GaTiMoO6 (space group P42nm)
functional: ML-r2SCAN+U
elastic constant (C44): 121 GPa

InPt2B2 (space group Fddd, No. 70)
functional: ML-r²SCAN
elastic constant (C44): 25 GPa

Ti4Pt5Cu (space group P3m1, No. 156)
functional: ML-r²SCAN
elastic constant (C44): 43 GPa

PtTi3S6 (space group P-31c)
functional: ML-r²SCAN
elastic constant (C44): 41 GPa